Properties predicted by machine learning for known or invented materials (not calculations)

formula	symmetry	method	remark	predicted Eg [eV]
SrPt3O4	I4/mmm	ML-HSE	-	0.13
HgTi(AsO4)2	C2/m	ML-DD-RSH-CAM with spin-orbit coupling	-	5.65
Mg3(PO4)2	R-3m	ML-GW (G0W0 from r2SCAN)	-	9.09
MgAl3GeN5	P-421m	ML-DD-r2SCANH with spin-orbit coupling	-	5.09
YGaS4	P-1	ML-HSE	-	2.53
Na3I2Br	Immm	ML-HSE	-	4.75
TiV2MoO10	P4	ML-HSE	-	2.85
SrMn2(PO4)2	P21/c	ML-HSE	-	5.12
MnPb2S4	Imma	ML-HSE	-	0.00
BaB6O4P4	C2/c	ML-HSE	-	2.32
Li4Lu2HfIr9Be38	Imm2	ML-HSE	-	0.00
HoBe2Ag4Ge3Te7S4	P-1	ML-HSE	4f levels left out	0.49
C18H20N2O14S2	P-1	ML-HSE	-	3.70
Ca2Pb3(AsO4)3Br	P63/m	ML-HSE	-	4.47
CsInP2S7	C2	ML-HSE	-	3.24
ZnCd5O6	P-4m2	ML-HSE	-	1.00